Output of a DFT surrogate for possibly hypothetical materials.

| Compound | Method | Remark | Work of interfacial separation per unit area [J/m2] |
|---|---|---|---|
| Na(110) deposited on sinoite-type Si$_{2}$N$_{2}$O(110) | ML-r2SCAN+rVV10 | this method failed a lab check | 1.45 |
| CuPd(110) deposited on ilmenite-type ZnTiO$_{3}$(10$\bar{1}$4) | ML-r2SCAN+rVV10 | this method failed a lab check | 1.24 |
| Y(0001) deposited on Ta-terminated ε-Fe2N-type Ta$_{2}$N(10$\bar{1}$1) | ML-r2SCAN+rVV10 | this method failed a lab check | 3.53 |
| Cd(0001) on TaC(001) (rock salt structure) | ML-r2SCAN+rVV10 | this method failed a lab check | 1.12 |
| In(101) deposited on anti-anatase-type Mo$_{2}$N(001) | ML-r2SCAN+rVV10 | this method failed a lab check | 2.07 |
| Tl(0001) deposited on rock salt-type LiCl(110) | ML-r2SCAN+rVV10 | this method failed a lab check | 0.28 |
| Pt$_{3}$Sn(111) deposited on CuAl2-type Ta$_{2}$Si(101) | ML-r2SCAN+rVV10 | this method failed a lab check | 4.20 |
| Ni(001) deposited on FeB-type TiSi(210) | ML-r2SCAN+rVV10 | this method failed a lab check | 4.26 |
| Rh(001) deposited on anti-CdI2-type Ta$_{2}$C(01$\bar{1}$1) | ML-r2SCAN+rVV10 | this method failed a lab check | 5.19 |
| Ir(001) on YPO4(100) (zircon structure) | ML-r2SCAN+rVV10 | this method failed a lab check | 1.02 |
| Hf(0001) deposited on thortveitite-type Y$_{2}$Si$_{2}$O$_{7}$(110) | ML-r2SCAN+rVV10 | this method failed a lab check | 1.60 |
| RuAl(110) deposited on ilmenite-type ZnTiO$_{3}$(0001) | ML-r2SCAN+rVV10 | this method failed a lab check | 1.30 |
| Cu(111) deposited on rock salt-type NbC(001) | ML-r2SCAN+rVV10 | this method failed a lab check | 2.38 |
| Sb(0001) on YF3(010) (β-YF3 structure) | ML-r2SCAN+rVV10 | this method failed a lab check | 0.21 |
| La(001) deposited on anti-rutile-type Ti$_{2}$N(101) | ML-r2SCAN+rVV10 | this method failed a lab check | 2.49 |
| CuZn(110) deposited on N-terminated ε-Fe2N-type Ta$_{2}$N($\bar{1}$2$\bar{1}$1) | ML-r2SCAN+rVV10 | this method failed a lab check | 2.65 |
| Sb(0001) deposited on B-terminated CuAl2-type Mo$_{2}$B(001) | ML-r2SCAN+rVV10 | this method failed a lab check | 1.21 |
| NiAl(110) deposited on fluorite-type BaF$_{2}$(110) | ML-r2SCAN+rVV10 | this method failed a lab check | 0.55 |
| Zn(0001) deposited on matlockite-type BiOCl(001) | ML-r2SCAN+rVV10 | this method failed a lab check | 0.33 |
| Au(001) deposited on anti-rutile-type Ti$_{2}$N(101) | ML-r2SCAN+rVV10 | this method failed a lab check | 3.22 |
| Fe(110) deposited on rutile-type RuO$_{2}$(110) | ML-r2SCAN+rVV10 | this method failed a lab check | 3.33 |
| Zn(0001) on TaN-ended Ta2N(−12−11) (ε-Fe2N structure) | ML-r2SCAN+rVV10 | this method failed a lab check | 2.58 |
| Sn(100) deposited on FeB-type TiB(210) | ML-r2SCAN+rVV10 | this method failed a lab check | 2.21 |
| Cu$_{3}$Au(111) deposited on Ca-terminated orthorhombic perovskite-type CaSnO$_{3}$(010) | ML-r2SCAN+rVV10 | this method failed a lab check | 0.93 |
| Ni(111) deposited on SnO2-terminated cubic perovskite-type BaSnO$_{3}$(001) | ML-r2SCAN+rVV10 | this method failed a lab check | 1.96 |
| Ta(110) deposited on rock salt-type VN(110) | ML-r2SCAN+rVV10 | this method failed a lab check | 4.62 |
| Ca(111) deposited on SiO$_{2}$(001) (α-cristobalite type) | ML-r2SCAN+rVV10 | this method failed a lab check | 2.65 |
| Ta(110) deposited on BaO-terminated cubic perovskite-type BaTiO$_{3}$(001) | ML-r2SCAN+rVV10 | this method failed a lab check | 1.21 |
| Fe(110) deposited on bismite-type Bi$_{2}$O$_{3}$(010) | ML-r2SCAN+rVV10 | this method failed a lab check | 1.41 |
| AgMg(110) deposited on TaN(110) (rock salt type) | ML-r2SCAN+rVV10 | this method failed a lab check | 2.57 |
| Hf(0001) deposited on Ta-terminated aluminium diboride-type TaB$_{2}$(0001) | ML-r2SCAN+rVV10 | this method failed a lab check | 4.81 |
| Ba(110) deposited on molybdenum disilicide-type MoSi$_{2}$(001) | ML-r2SCAN+rVV10 | this method failed a lab check | 2.09 |